## Ru5Sc3Si2 in R3
ML-r²SCAN results
elastic shear modulus: 64 GPa

## Cu2MgTiO4 in P2/c, Si on Ti's site
ML-r2SCAN with HSE06 band edges results
remark: further charges may be stable
(+1/0) defect level above the top of the valence band: 0.19 eV

## sodium(110) on a strontium fluoride (111) substrate
ML-r2SCAN+rVV10 results
remark: this method failed a lab check
ideal work of separation (W_sep): 0.26 J/m^2

## Br8Hf7K2S7 (100) surface in Pmmn
ML-r²SCAN results
E_vac − EF: 3.54 eV

## tetragonal tin dioxide (101)/cubic tantalum carbide (100) interface
ML-r2SCAN+rVV10 results
remark: this method failed a lab check
separation work: 2.49 J/m^2

## Ga2Mg2N4Sr in Cm
ML-r²SCAN results
average LTC at room temperature excluding isotope scattering, from r2SCAN Boltzmann transport calculations: 9.0 W/(m K)

## Ca (calcium) in P6_3/mmc, (20-23)-oriented surface
ML-r²SCAN results
E_vac − EF: 2.85 eV

## InNa2ScSe4 in P2/m
ML-r2SCAN+rVV10 results
estimated band-gap energy: 1.09 eV

## NaO8SbV2 in P-1
ML-HSE results
electronic dielectric constant: 3.46

## hexagonal Pd2Ge(10-10) deposited on orthorhombic AlGaN2(100) [wurtzite (11-20)]
ML-r2SCAN+rVV10 with HSE06 band edges results
remark: this method failed a lab check
ΦBn: 2.17 eV

## TaVFe3Si4 in P-62m
ML-r2SCAN, quasi-harmonic to first order results
direction-averaged linear expansion coefficient αL(300 K) computed with the r2SCAN functional: 8.4 ×10⁻⁶ K⁻¹

## Y12Ga7Rh4S in P4/nmm
ML-r²SCAN results
ΔEf: -0.91 eV/atom

## C4H4N4O8 in P-1, temperature: 300
ML-r²SCAN results
average LTC at room temperature excluding isotope scattering, from r2SCAN Boltzmann transport calculations: 1.70 W/(m K)

## In2K3Sb3 (130) surface in Cmcm
ML-r2SCAN+rVV10 results
ionization energy: 3.31 eV

## Ca28Fe7O37Sr in P-1
ML-r2SCAN, without spin-orbit coupling, over all directions results
me*: 10.5 m₀

## Al6Ir16Si7 in Fm-3m
ML-r²SCAN results
ρ(300 K): 69 μΩ cm